junction between GaP and AlAs on a (001) GaP substrate by ML-HSE06 with spin–orbit coupling (remark: this method failed a lab check) -> hole barrier from GaP into AlAs -0.11 eV
BaUTe4 (C2/m) by ML-HSE06 hybrid DFT -> estimated energy band gap 0.00 eV
cubic NpO11OsTl4Y (No. 225) by ML-r²SCAN, quasi-harmonic to first order -> mean linear thermal expansion coefficient at room temperature from r2SCAN 11.2 ppm/°C
amorphous BTaO4 on a GaN substrate by ML-r²SCAN with hybrid band edges (remark: a learned potential made the glass; this method failed a lab check) -> electron barrier height 1.72 eV